Rough figures, taken from calculations and perturbed at random.

If you need the complex binding energy for Fermi level at the host's own trapped hole's level (positive means attraction) for Sr substituting for La complexed with F substituting for O (Sr(La)–F(O)) in hexagonal La2O3 (P-3m1) (remark: the host may rearrange around Sr_La(+1)), approximate HSE06 gives about -0.1 eV.
The approximate r²SCAN value of the substitutional impurity energy in the bulk of the silicon, referenced to the principal interfacial site for a substitutional Mg impurity (Ge or Si site) at the Si0.5Ge0.5-on-Si(001) interface (1.69·10¹⁴ at./cm²) (remark: the alloy is an ordered stand-in) is about 0.49 eV.
The approximate HSE06 migration energy (Em) parallel to [0 1 0] for interstitial W diffusion in θ-Al2O3 (2+ charge state, unpaired electrons: 2) is 1.61 eV.
Evaluating the segregation energy E_seg from the AlAs interior for a substitutional Cd impurity (Al or Ga site) at the AlAs/GaAs(001) interface (1.56·10¹⁴ at./cm²) with approximate r²SCAN gives about -0.17 eV.
As for the TaN(110)/Sb2Te3 monolayer contact (remark: the sheet didn't stay whole), the work per unit area to rigidly separate the interface with approximate r2SCAN+rVV10 comes out at about 2.65 J/m2.
For an Y2BiO2(103) contact on KYS2(10-14) (remark: this method failed a lab check: a barrier's change between two metals on one substrate), the n-type barrier height at the approximate r2SCAN+rVV10 with HSE06 band edges level of theory is 0.72 eV.
Here the band offset VBM(GaSb) − VBM(AlAs0.125Sb0.875) for the interface of GaSb with AlAsSb (Sb fraction 0.875), strained to InAs (001) is given by approximate HSE06 + SOC as about 0.37 eV.
